Crystal & Method & Remark & Result \\
\hline
interface of Al$_{0.75}$In$_{0.25}$P with Ga$_{0.875}$In$_{0.125}$P (substrate: GaAs(001)) & ML-HSE06+SOC & this method failed a lab check & valence band lineup (In$_{0.25}$Al$_{0.75}$P measured from In$_{0.125}$Ga$_{0.875}$P) -0.49 eV \\
In0.125Al0.625Ga0.25N/In0.125Ga0.875N on GaN(10−10) & ML-HSE06+SOC & this method failed a lab check & valence band lineup (In$_{0.125}$Al$_{0.625}$Ga$_{0.25}$N measured from In$_{0.125}$Ga$_{0.875}$N) -0.41 eV \\
interface of Zn$_{0.8125}$Mg$_{0.1875}$O with GaN (substrate: ZnO(0001)) & ML-HSE06+SOC & this method failed a lab check & valence band lineup (Mg$_{0.1875}$Zn$_{0.8125}$O measured from GaN) -0.12 eV \\
interface of CdTe$_{0.875}$Se$_{0.125}$ with CdTe (substrate: GaSb(110)) & ML-HSE06+SOC & this method failed a lab check & valence band lineup (CdSe$_{0.125}$Te$_{0.875}$ measured from CdTe) -0.08 eV \\
InAs/In0.5Al0.5As on AlP0.375Sb0.625(110) & ML-HSE06+SOC & this method failed a lab check & valence band lineup (InAs measured from In$_{0.5}$Al$_{0.5}$As) 0.43 eV \\
In0.125Ga0.875As/GaP0.8125Sb0.1875 on GaAs0.75P0.25(001) & ML-HSE06+SOC & this method failed a lab check & valence band lineup (In$_{0.125}$Ga$_{0.875}$As measured from GaP$_{0.8125}$Sb$_{0.1875}$) 0.15 eV \\
interface of Ga$_{0.5}$In$_{0.5}$P with Al$_{0.6875}$Ga$_{0.3125}$P$_{0.875}$Sb$_{0.125}$ (substrate: Si$_{0.28125}$Ge$_{0.71875}$(001)) & ML-HSE06+SOC & this method failed a lab check & valence band lineup (In$_{0.5}$Ga$_{0.5}$P measured from Al$_{0.6875}$Ga$_{0.3125}$P$_{0.875}$Sb$_{0.125}$) -0.03 eV \\
interface of Cd$_{0.8125}$Zn$_{0.1875}$Se with Mg$_{0.5}$Zn$_{0.5}$Te (substrate: GaAs$_{0.0625}$Sb$_{0.9375}$(001)) & ML-HSE06+SOC & this method failed a lab check & valence band lineup (Zn$_{0.1875}$Cd$_{0.8125}$Se measured from Zn$_{0.5}$Mg$_{0.5}$Te) -0.54 eV \\
CdSe/AlAs0.125P0.875 on GaAs(001) & ML-HSE06+SOC & this method failed a lab check & valence band lineup (CdSe measured from AlAs$_{0.125}$P$_{0.875}$) 0.11 eV \\
interface of In$_{0.3125}$Al$_{0.4375}$Ga$_{0.25}$As$_{0.625}$Sb$_{0.375}$ with InSb$_{0.0625}$As$_{0.9375}$ (substrate: InAs(110)) & ML-HSE06+SOC & this method failed a lab check & valence band lineup (In$_{0.3125}$Al$_{0.4375}$Ga$_{0.25}$As$_{0.625}$Sb$_{0.375}$ measured from InAs$_{0.9375}$Sb$_{0.0625}$) 0.10 eV \\
interface of Ga$_{0.5625}$In$_{0.4375}$P with In$_{0.5}$Al$_{0.1875}$Ga$_{0.3125}$P (substrate: Ge(110)) & ML-HSE06+SOC & this method failed a lab check & valence band lineup (In$_{0.4375}$Ga$_{0.5625}$P measured from In$_{0.5}$Al$_{0.1875}$Ga$_{0.3125}$P) 0.09 eV \\
AlSb/GaAs0.1875Sb0.8125 on Al0.8125Ga0.1875As(001) & ML-HSE06+SOC & this method failed a lab check & valence band lineup (AlSb measured from GaAs$_{0.1875}$Sb$_{0.8125}$) -0.31 eV \\
In0.3125Ga0.6875P0.125Sb0.875/In0.1875Ga0.8125Sb on InAs(110) & ML-HSE06+SOC & this method failed a lab check & valence band lineup (In$_{0.3125}$Ga$_{0.6875}$P$_{0.125}$Sb$_{0.875}$ measured from In$_{0.1875}$Ga$_{0.8125}$Sb) -0.10 eV \\
GaAs/In0.25Ga0.75Sb on GaSb(110) & ML-HSE06+SOC & this method failed a lab check & valence band lineup (GaAs measured from In$_{0.25}$Ga$_{0.75}$Sb) -0.42 eV \\
interface of GaSb$_{0.875}$As$_{0.125}$ with Mg$_{0.8125}$Hg$_{0.1875}$Se (substrate: In$_{0.25}$Ga$_{0.75}$Sb(001)) & ML-HSE06+SOC & this method failed a lab check & valence band lineup (GaAs$_{0.125}$Sb$_{0.875}$ measured from Hg$_{0.1875}$Mg$_{0.8125}$Se) 1.73 eV \\
In0.0625Al0.4375Ga0.5N/In0.25Al0.75N on Al0.5625Ga0.4375N(0001) & ML-HSE06+SOC & this method failed a lab check & valence band lineup (In$_{0.0625}$Al$_{0.4375}$Ga$_{0.5}$N measured from In$_{0.25}$Al$_{0.75}$N) -0.08 eV \\
interface of GaSb with In$_{0.625}$Ga$_{0.375}$P$_{0.5}$Sb$_{0.5}$ (substrate: AlAs$_{0.0625}$Sb$_{0.9375}$(001)) & ML-HSE06+SOC & this method failed a lab check & valence band lineup (GaSb measured from In$_{0.625}$Ga$_{0.375}$P$_{0.5}$Sb$_{0.5}$) 0.32 eV \\
interface of ZnSe$_{0.6875}$S$_{0.3125}$ with GaP$_{0.3125}$As$_{0.6875}$ (substrate: InP(001)) & ML-HSE06+SOC & this method failed a lab check & valence band lineup (ZnS$_{0.3125}$Se$_{0.6875}$ measured from GaAs$_{0.6875}$P$_{0.3125}$) -0.88 eV \\
interface of Ge$_{0.90625}$Si$_{0.09375}$ with MgSe$_{0.3125}$S$_{0.6875}$ (substrate: Si$_{0.625}$Ge$_{0.375}$(001)) & ML-HSE06+SOC & this method failed a lab check & valence band lineup (Si$_{0.09375}$Ge$_{0.90625}$ measured from MgS$_{0.6875}$Se$_{0.3125}$) 2.46 eV \\
interface of Zn$_{0.625}$Mg$_{0.375}$Se$_{0.75}$Te$_{0.25}$ with Hg$_{0.4375}$Mg$_{0.5625}$S$_{0.1875}$Se$_{0.8125}$ (substrate: GaAs(001)) & ML-HSE06+SOC & this method failed a lab check & valence band lineup (Zn$_{0.625}$Mg$_{0.375}$Se$_{0.75}$Te$_{0.25}$ measured from Hg$_{0.4375}$Mg$_{0.5625}$S$_{0.1875}$Se$_{0.8125}$) 0.35 eV \\
interface of Cd$_{0.6875}$Zn$_{0.3125}$Se with CdSe (substrate: GaSb(001)) & ML-HSE06+SOC & this method failed a lab check & valence band lineup (Zn$_{0.3125}$Cd$_{0.6875}$Se measured from CdSe) 0.07 eV \\
In0.8125Ga0.1875As/AlAs0.25Sb0.75 on In0.9375Ga0.0625P(001) & ML-HSE06+SOC & this method failed a lab check & valence band lineup (In$_{0.8125}$Ga$_{0.1875}$As measured from AlAs$_{0.25}$Sb$_{0.75}$) -0.18 eV \\
interface of Ga$_{0.1875}$Al$_{0.8125}$As with Ga$_{0.5625}$In$_{0.4375}$P (substrate: Ge(110)) & ML-HSE06+SOC & this method failed a lab check & valence band lineup (Al$_{0.8125}$Ga$_{0.1875}$As measured from In$_{0.4375}$Ga$_{0.5625}$P) 0.03 eV \\
interface of Al$_{0.5}$In$_{0.5}$P with Ga$_{0.75}$In$_{0.25}$As (substrate: Ge(110)) & ML-HSE06+SOC & this method failed a lab check & valence band lineup (In$_{0.5}$Al$_{0.5}$P measured from In$_{0.25}$Ga$_{0.75}$As) -0.89 eV \\
GaAs0.5Sb0.5/In0.5Al0.25Ga0.25As on GaAs(110) & ML-HSE06+SOC & this method failed a lab check & valence band lineup (GaAs$_{0.5}$Sb$_{0.5}$ measured from In$_{0.5}$Al$_{0.25}$Ga$_{0.25}$As) 0.58 eV \\
interface of Zn$_{0.6875}$Hg$_{0.3125}$Te with In$_{0.3125}$Ga$_{0.6875}$As$_{0.3125}$Sb$_{0.6875}$ (substrate: InAs(001)) & ML-HSE06+SOC & this method failed a lab check & valence band lineup (Hg$_{0.3125}$Zn$_{0.6875}$Te measured from In$_{0.3125}$Ga$_{0.6875}$As$_{0.3125}$Sb$_{0.6875}$) -0.31 eV \\
Hg0.375Cd0.625S0.3125Se0.6875/InP on In0.875Al0.125As(001) & ML-HSE06+SOC & this method failed a lab check & valence band lineup (Hg$_{0.375}$Cd$_{0.625}$S$_{0.3125}$Se$_{0.6875}$ measured from InP) -0.26 eV \\
GaAs0.5P0.5/GaAs0.4375P0.5625 on InP(001) & ML-HSE06+SOC & this method failed a lab check & valence band lineup (GaAs$_{0.5}$P$_{0.5}$ measured from GaAs$_{0.4375}$P$_{0.5625}$) 0.01 eV \\
InAs/In0.5625Ga0.4375As0.5625P0.4375 on In0.125Al0.875Sb(001) & ML-HSE06+SOC & this method failed a lab check & valence band lineup (InAs measured from In$_{0.5625}$Ga$_{0.4375}$As$_{0.5625}$P$_{0.4375}$) -0.09 eV \\
interface of Ge$_{0.0625}$Si$_{0.9375}$ with ZnTe$_{0.3125}$Se$_{0.6875}$ (substrate: Si$_{0.5}$Ge$_{0.5}$(001)) & ML-HSE06+SOC & this method failed a lab check & valence band lineup (Si$_{0.9375}$Ge$_{0.0625}$ measured from ZnSe$_{0.6875}$Te$_{0.3125}$) 0.13 eV \\
In0.8125Ga0.1875As0.0625P0.9375/InAs0.1875P0.8125 on InAs0.6875P0.3125(001) & ML-HSE06+SOC & this method failed a lab check & valence band lineup (In$_{0.8125}$Ga$_{0.1875}$As$_{0.0625}$P$_{0.9375}$ measured from InAs$_{0.1875}$P$_{0.8125}$) 0.05 eV \\
Al0.625Ga0.375As/Zn0.3125Mg0.6875Se on In0.1875Al0.8125P(001) & ML-HSE06+SOC & this method failed a lab check & valence band lineup (Al$_{0.625}$Ga$_{0.375}$As measured from Zn$_{0.3125}$Mg$_{0.6875}$Se) 1.25 eV \\